Formula  Space group  Functional  Optical reflectivity R at 550 nm [%]
ZrMg3  P-6m2, no. 187  ML-r2SCAN  64.2
CaY3CuSi12Ni3  P-31m, no. 162  ML-r2SCAN  53.0